{"formula": "Sc2SiBSe", "sg": "P-6m2", "case": "(10-10) surface", "xc": "ML-r2SCAN", "work function Φ [eV]": 3.96}
{"formula": "cobalt(10-11) (P63/mmc)/boron phosphide (110) (F-43m) interface", "xc": "ML-r²SCAN+rVV10 with HSE06 band edges", "remark": "this method failed a lab check", "Schottky barrier Φn [eV]": 1.23}
{"formula": "amorphous silicon phosphorus oxynitride (Si0.94P0.06O0.952N0.718)", "xc": "ML-r²SCAN+rVV10", "remark": "a learned potential made the glass", "formation energy E_f [eV atom⁻¹]": -2.00}
{"formula": "SrCa6Zn39Au", "sg": "P31m", "case": "neutral Ca vacancy (VCa), Ca-rich", "xc": "ML-r2SCAN", "E_f [eV]": 2.42}
{"formula": "Na4Sb2Os3Pb4S10", "sg": "P21/c", "xc": "ML-r²SCAN+rVV10", "B0 [GPa]": 58}
{"formula": "Th2O3F2", "sg": "R3m", "xc": "ML-r2SCAN", "B0 [GPa]": 158}
{"formula": "Y3VSi(110)", "sg": "Pmn21", "xc": "ML-r2SCAN", "work function Φ [eV]": 3.02}
{"formula": "CoIr2Pd", "sg": "R-3m", "xc": "ML-r2SCAN", "plasma frequency [eV]": 6.54}
{"formula": "DyGaTeO6(10-12)", "sg": "P-31c", "xc": "ML-r2SCAN", "remark": "4f levels left out", "ionization potential (IP) [eV]": 6.73}
{"formula": "YPO3", "sg": "R3m", "case": "at 300 K", "xc": "ML-r2SCAN", "kL (no isotope scattering) [W/(m·K)]": 8.5}
{"formula": "magnesium orthogermanate", "sg": "C2/m", "case": "F replacing O (FO)", "xc": "ML-HSE06", "remark": "further charges may be stable", "charge-state transition level (+/0) referenced to the VBM [eV]": 4.56}
{"formula": "Ca4U2FeNiO12", "sg": "Fm-3m", "xc": "ML-HSE06", "estimated band-gap energy [eV]": 1.97}
{"formula": "palladium(111) deposited on hafnium nitride (110)", "xc": "ML-r²SCAN+rVV10", "remark": "this method failed a lab check", "ideal work of separation (W_sep) [J/m^2]": 4.25}
{"formula": "Sr(AsF6)F", "sg": "P-1", "xc": "ML-r2SCAN", "ΔEf [eV atom⁻¹]": -3.00}
{"formula": "Al2VNi15Au2(001)", "sg": "P4/mmm", "xc": "ML-r2SCAN", "work function Φ [eV]": 4.94}
{"formula": "Ca2Ni(BS3)2", "sg": "C2/m", "case": "at 300 K", "xc": "ML-r²SCAN+U", "kL (no isotope scattering) [W/(m·K)]": 2.04}
{"formula": "ZrSnGe", "sg": "C2/m", "xc": "ML-r2SCAN", "B0 [GPa]": 98}
{"formula": "purple plague (111)/tin monoxide monolayer contact", "xc": "ML-r²SCAN+rVV10 with HSE06 band edges", "remark": "this method failed a lab check", "Schottky barrier Φn [eV]": 1.62}
{"formula": "silver orthosilicate", "sg": "P42/n", "case": "Cl replacing O (ClO)", "xc": "ML-r²SCAN with HSE06 band edges", "remark": "further charges may be stable", "charge-state transition level (+/0) referenced to the VBM [eV]": 1.62}
{"formula": "sodium tetrachloroiodate(001)", "sg": "Fddd", "xc": "ML-r2SCAN", "surface formation energy [J/m^2]": 0.07}
{"formula": "a-ScYGaOx (Sc:Y:Ga = 67:22:11)", "xc": "ML-r2SCAN", "remark": "a learned potential made the glass", "energy of formation [eV atom⁻¹]": -3.37}
{"formula": "VI2 bilayer", "xc": "ML-r²SCAN+rVV10", "remark": "this method failed a lab check", "interfacial work of separation [J/m^2]": 0.206}
{"formula": "Sr6Y2Ga4O15", "sg": "C2", "case": "Tb replacing Sr (TbSr)", "xc": "ML-HSE06", "remark": "further charges may be stable; 4f levels left out", "charge-state transition level (+/0) referenced to the VBM [eV]": 4.95}
{"formula": "Sn6SiO8(110)", "sg": "F-43m", "xc": "an ML model of the study of adsorption in HSE06+D4 (starting from r²SCAN's structures)", "CO adsorption energy (HSE06+D4) [eV]": -0.52}
{"formula": "Ca5ScIn6", "sg": "Immm", "xc": "ML-r2SCAN", "B0 [GPa]": 41.6}
{"formula": "Mn7Ga5Co11Ir", "sg": "P1", "xc": "ML-r2SCAN", "ΔEf [eV atom⁻¹]": -0.23}
{"formula": "Ba3Sb2O", "sg": "Pbam", "case": "N replacing O (NO), in the growth that favours it most", "xc": "ML-r²SCAN+rVV10 with HSE06 band edges", "remark": "further charges may be stable", "energy of defect formation with the Fermi level at the gap centre [eV]": 2.24}
{"formula": "U8Ta3Nb21", "sg": "R-3m", "case": "(01-12) surface", "xc": "ML-BEEF-vdW, on RPBE's structures", "adsorption energy ΔE_ads of CO calculated with the BEEF-vdW functional [eV]": -2.63}
{"formula": "cobalt monosilicide (111) (P213)/zinc sulfide (111)A (F-43m) interface", "xc": "ML-r²SCAN+rVV10 with HSE06 band edges", "remark": "this method failed a lab check", "Schottky barrier Φn [eV]": 1.60}
{"formula": "selenium(10-11)", "sg": "R-3", "xc": "ML-r²SCAN+rVV10", "ionization potential (IP) [eV]": 5.41}
{"formula": "Sr6Y2O9(0001)", "sg": "P-3m1", "case": "from the bulk band edges", "xc": "ML-HSE06", "ionization potential (IP) [eV]": 5.34}
{"formula": "a-Al0.61Y0.26Ta0.13Ox", "xc": "ML-r²SCAN with HSE06's shift", "remark": "a learned potential made the glass; this method failed a lab check", "estimated E_Tauc [eV]": 5.32}